Approximate values from a learned model for materials that may not exist (not first-principles results):

At the ML-r2SCAN level, the (001) facet of MgY2O4 (space group Pnma) (from the bulk band edges) shows a valence band maximum below the vacuum level of 6.4 eV.
According to ML-r2SCAN, the (112) surface of Sn2P2S6 (space group P21/c) (from the bulk band edges) has a valence band maximum below the vacuum level of 6.0 eV.
According to ML-r2SCAN, the (21-30) surface of Mg2Pd3O8 (space group P63mc) (from the bulk band edges) has a valence band maximum below the vacuum level of 6.8 eV.
At the ML-HSE06 level, the (110) facet of Na2HgGeSe4 (space group I-42m) (from the bulk band edges) shows a valence band maximum below the vacuum level of 4.7 eV.